Surrogate-model predictions for possibly hypothetical materials (not calculations).

Within ML-r2SCAN+rVV10, amorphous Zn54In21Sn13Ga12 oxide (remark: a learned potential made the glass) is found to have a mass density ρm of 6.06 g cm⁻³.
Within ML-r2SCAN, InAlP₂ (110) with an YGa₂ overlayer is found to have a γ_int of 0.11 J m-2.
InSiSe₃ [P3̄1m] was studied in ML-r2SCAN+rVV10, where its lattice contribution to the thermal conductivity at room temperature (directional average, single isotope per element, r2SCAN + BTE) equals 3.6 W m-1 K-1.
BaEr2PtO5 [Pnma] was studied in ML-r2SCAN, where its static dielectric constant κ equals 22.2.
A (001)-oriented surface of Tl₂BaI₄ (thallium barium iodide) [Cmmm] was studied in ML-r2SCAN+rVV10, where its VBM depth below vacuum equals 5.94 eV.
an AlP (110)/ilmenite-type CaSnO₃ (011̄2) stack was studied in ML-r2SCAN+rVV10 with HSE06 band edges, where its valence band offset Ev(AlP) − Ev(CaSnO₃) equals 2.79 eV.
Within ML-RPBE, a (112̄)-oriented surface of Hf₂YGe₂ (hafnium yttrium germanide) [C2/m] is found to have a C adsorption energy (RPBE) of 0.90 eV.
GeIr₆Rh₂Pb₃ [P3̄m1] was studied in ML-r2SCAN, where its formation energy per atom equals 0.12 eV/atom.
Within ML-RPBE, a (110)-oriented surface of Sr-Zr-Sn compound SrZr₂Sn [Cmcm] is found to have a C adsorption energy (RPBE) of 1.73 eV.
Within ML-r2SCAN+rVV10, U5Ni2Bi8Mo3 [Pm-3m] is found to have a modulus of rigidity of 41.2 GPa.
Within ML-r2SCAN+rVV10, the Ba-Ag-Al compound BaAg₅Al₂ [Immm] is found to have a formation energy per atom of -0.11 eV/atom.
Within ML-r2SCAN+rVV10, Al3Sc(111) on ZrSi(111) (FeB structure) (remark: this method failed a lab check) is found to have an interface separation energy of 2.44 J m-2.